Surrogate-model predictions

Fd-3m YRh2(111) grown on Fm-3m cobalt disilicide (110); ML-estimated r2SCAN+rVV10; work of separation 3.42 J/m²